These calculated values have been blurred a little, so none is exact

Q: What does approximate HSE06 give for Ga on Si's site next to Ge on Si's site in 4H-SiC?
A: The 0/-1 ionization level above the VBM is 0.54 eV.

Q: What does approximate HSE06 give for the V_Al defect next to Ga on the Al sublattice in wurtzite AlN (remark: Ga_Al–v_Al can rearrange into a lower defect; v_Al can rearrange into a lower defect)?
A: The complex binding energy for total charge -2 is 0.22 eV.

Q: What does approximate HSE06 give for the -2 state of substitutional Ge on the In sublattice diffusing with a In vacancy in InP (zinc-blende)?
A: The hopping barrier for long-range diffusion (in all three dimensions) is 2.12 eV.

Q: What does approximate HSE06 give for Zn on the Ga sublattice and B substituting for Ga on neighbouring sites in wurtzite GaN (P63mc)?
A: The binding energy (positive if they attract) (between neutral defects) is 0.1 eV.

Q: What does approximate HSE06 give for a complex of Ca at a site normally held by Hf and a single F interstitial at nearest-neighbour separation in monoclinic HfO2 (P21/c) (remark: Ca_Hf–F_i(-1) can rearrange into a lower defect; the host may rearrange around Ca_Hf–F_i(-1); Ca_Hf–F_i can rearrange into a lower defect; the host may rearrange around Ca_Hf(0); the host may rearrange around F_i(0); F_i can rearrange into a lower defect)?
A: The binding energy (positive if they attract) (between neutral defects) is 0.2 eV.

Task: estimate the approximate HSE06 result for substitutional Zn on the Ga site with Zn on the Ga sublattice as its nearest neighbour in InGaZnO4 (P2/m) (an ordered alloy).
Answer: binding energy with pair and constituents neutral -0.16 eV

Task: estimate the approximate HSE06 result for substitutional Mg on the Al sublattice next to Mg in place of one Al atom in rhombohedral LaAlO3 (remark: the host may rearrange around Mg_Al–Mg_Al(0)).
Answer: E(0/-2) − E_VBM 0.82 eV

Q: What does approximate r2SCAN give for B(i) in charge state +3 in BeO (wurtzite) (remark: r2SCAN's barrier changed by +0.32 eV from the smaller supercell to the larger, so it may not be converged in the cell's size)?
A: The energy barrier for diffusion (excluding formation) (in all three dimensions) is 2.11 eV.

Q: What does approximate HSE06 give for the interstitial Au atom with charge +1 in Al2O3 (R-3c) (corundum)?
A: The migration energy (in all three dimensions) is 1.5 eV.

Task: estimate the approximate HSE06 result for Si at a site normally held by Ga in the first coordination shell of C occupying one O site in beta-Ga2O3 (C2/m) (remark: C_O–Si_Ga(+5) may not be converged).
Answer: ε(+5/+1) referenced to the valence band edge 1.9 eV

Task: estimate the approximate HSE06 result for an extra, interstitial hydrogen atom paired with a hydrogen atom at an interstitial site in cubic Y2O3.
Answer: binding energy in the neutral charge state 3.36 eV

Q: What does approximate HSE06 give for the S_Si substitutional defect directly beside one S atom in place of a host Si atom in silicon?
A: The equilibrium binding energy at the valence band's top is 1.27 eV.

Q: What does approximate HSE06 give for a H atom at an interstitial site beside a Sr atom occupying a Hf site in HfZrO4 (Pc) (an ordered alloy)?
A: The neutral binding energy is 4.07 eV.

Q: What does approximate r2SCAN give for Ge on interstitial sites with charge +2 in ZnTe (F-43m) (zinc-blende)?
A: The kinetic barrier to long-range diffusion (in all three dimensions) is 1.32 eV.

Q: What does approximate HSE06 give for Si on Hf's site next to Si on Hf's site in zircon-type HfSiO4?
A: The binding energy (positive if they attract) (Si_Hf(0) + Si_Hf(0) → Si_Hf–Si_Hf(0)) is 1.02 eV.

Task: estimate the approximate HSE06 result for the P_Si-V_Si pair in β-Si3N4 (remark: the host may rearrange around P_Si–v_Si(0); P_Si–v_Si can rearrange into a lower defect; v_Si can rearrange into a lower defect).
Answer: binding energy (positive if they attract) (between neutral defects) 5.37 eV

Q: What does approximate HSE06 give for a missing O atom in tetragonal rutile SnO2?
A: The ε(+1/0) above the valence band maximum is 2.59 eV.

Q: What does approximate HSE06 give for C at a site normally held by N with H at an interstitial site as its nearest neighbour in cubic BN?
A: The defect-pair binding energy for C_N(-1) + H_i(-1) → C_N–H_i(-2) is -0.5 eV.

Q: What does approximate HSE06 give for a nearest-neighbor pair of Si in place of one Zr atom and Sc in place of one Zr atom in monoclinic ZrO2 (remark: the host may rearrange around Sc_Zr–Si_Zr(+2); the host may rearrange around Sc_Zr(+1))?
A: The binding energy of the complex formed via Sc_Zr(+1) + Si_Zr(+1) → Sc_Zr–Si_Zr(+2) is 0.21 eV.

Task: estimate the approximate HSE06 result for the nearest-neighbour configuration of the O monovacancy and Y on the La sublattice in hexagonal La2O3 (P-3m1).
Answer: CBM-referenced depth of ε(+1/0) 1.13 eV

Q: What does approximate HSE06 give for an empty Ti lattice site directly beside F at a site normally held by O in rutile TiO2 (remark: sensitive to the host's soft mode; the host may rearrange around F_O–v_Ti(+1); F_O–v_Ti can rearrange into a lower defect)?
A: The +1/-3 ionization level above the VBM is 1.32 eV.

Q: What does approximate HSE06 give for Mg on Ga's site next to Se on As's site in zinc-blende GaAs (F-43m)?
A: The stabilization energy of the pair in Mg_Ga(-1) + Se_As(+1) → Mg_Ga–Se_As(0) is 0.98 eV.

Task: estimate the approximate HSE06 result for the first-neighbour pair formed by Si substituting for In and N occupying one O site in bixbyite In2O3 (Ia-3) (remark: the host may rearrange around N_O–Si_In(+2)).
Answer: fixed-charge binding energy for N_O(+1) + Si_In(+1) → N_O–Si_In(+2) 0.34 eV

Q: What does approximate HSE06 give for a P_Ge substitution paired with a vacant oxygen site in quartz-type GeO2 (remark: P_Ge–v_O(0) is lower with its parts further apart)?
A: The energy of the 0/-1 transition above the valence band top is 5.01 eV.